Machine-learning estimates (not simulated directly):

According to ML-r2SCAN, intermetallic BaZn2Al2 (No. 129) has a lowest volume plasmon energy Ep of 11.4 eV.

According to ML-r2SCAN, intermetallic Ti2MoGa2 (No. 127) has a N(EF) of 0.628 per eV per atom.

According to ML-r2SCAN, intermetallic Mg2Sc8AlRh10 (No. 216) has a bulk modulus −V(∂P/∂V) of 145 GPa.

According to ML-r2SCAN + spin-orbit coupling, Nd3NbO7 (Pnma) has a k-linear spin-splitting coefficient of the valence band of 0.0000 eV Å.

At the ML-r2SCAN level, strontium palladium fluoride (SrPdF4) (No. 140) shows a r2SCAN band gap without spin-orbit coupling of 1.82 eV.

According to ML-r2SCAN, potassium lithium titanium sulfide (K2Li2TiS4) (No. 132) has a F_vib(200 K) of 19.9 meV per atom.

According to ML-PBEsol, iridium palladium thallium hydride (IrPd5Tl2H2) (No. 123) has a volume of 13.8 A^3/atom.

According to ML-r2SCAN, magnesium zirconium aluminum carbide (Mg3Zr8AlC4) (No. 83) has an imaginary part of the interband dielectric function at 0.5 eV of 43.1.

At the ML-r2SCAN+U level, Ti3Mn2P2O12 (C2/m) shows a predicted minimum direct band gap of 1.87 eV.

At the ML-r2SCAN level, gallium titanium telluride (GaTi3Te8) (No. 160) shows a universal anisotropic index of 1.50.

According to ML-r2SCAN, Cd2BrF3 (No. 63) has a conduction-band effective mass along c of 0.34 mₑ.

At the ML-r2SCAN level, intermetallic MnNb3Mo3Pd3 (No. 65) shows a relative change in magnetic moment per unit volumetric strain, (dM/M)/(dV/V) of 1.35.

At the ML-r2SCAN level, intermetallic In2Zn (No. 15) shows an imaginary part of the interband dielectric function at 0.5 eV of 151.

According to ML-r2SCAN+U shifted to the HSE06 gap, lithium iron aluminum oxide (LiFeAl4O8) (No. 216) has a refractive index n (λ = 589 nm) of 1.81.

At the ML-r2SCAN+U and HSE06 level, iron gallium rhodium oxide (FeGaRhO4) (No. 91) shows a maximum piezoelectric energy-harvesting figure of merit (FOM) of 0.08 GPa.

According to ML-r2SCAN, intermetallic La5PtBa2 (No. 55) has an imaginary part of the interband dielectric function at 2 eV of 15.4.